Estimates, from a fitted model

Columns: ML-estimated mean atomic volume [Å³ per atom]; ML-estimated enthalpy of formation [eV/atom]; ML-estimated melting point [kelvins]
LaRbP₄O₁₂ (P2₁/c), 14.1, -2.79, 1205
B2PbS4, 19.0, -0.53, 1052
K₃Tm₃Zn₃Ge₂Te₁₁, 31, -0.95, 1145
Sr₃Nb₂NiO₉ (P3̄m1), 12.6, -2.99, 2252
TbP3Ti3NClO13, 13.6, -2.87, 1395
Pd0.25Ni0.75S, 14.7, -0.48, 1223
Ti₅C₂Co₉, 11.6, -0.45, 1704
LiO₅Pr₂S₂Ti₂, 14.9, -3.05, 1792
Ta2V3O12, 16.5, -2.64, 1748
Na7NbN4, 15.4, -0.49, 1163
RuCoSeH2O7, 11.3, -1.09, 884
CsCaAs₃O₉ (Pnma), 16.2, -1.93, 1245
SnTe₆Br₆, 35, -0.39, 527
SiC₂Li, 13.1, 0.01, 1435
Al₆HgC₅S₂N₄, 14.1, -0.66, 1690
Ta₂ZnF₁₂, 13.6, -3.20, 618
Na₂TeSe₂O₁₃, 15.6, -0.73, 509
Tl₄S₅Sb₂, 27, -0.36, 687
CoBa₂B₂O₆ (P2₁/c), 13.1, -2.76, 1557
Ta₄SnTe₄, 27, -0.33, 1515
Tb₅V₂S₂, 23, -0.95, 1625
Cs₄Se₃Br (Pnma), 43, -1.37, 892
Cu₂HgGeSSe₃, 22, -0.32, 1027
MnRuC2IO13 (C2/m), 16.5, -0.97, 639
Fe₂Ni₁₂As₇, 12.6, -0.29, 1225
K₂FeH₂C₅N₆O₂, 15.6, -0.41, 617
BaCa2AsH3O7, 12.5, -2.28, 1236
Sr₈Fe₂.₉Mn₀.₁N₈, 19.1, -0.76, 1386
Na2CeF6, 13.7, -3.58, 941
Eu₃Bi₁₁, 32, -0.49, 867
Ba₂Ca(AsO₄)₂ (C2/m), 14.9, -2.63, 1752
AgIF₆, 16.0, -1.38, 409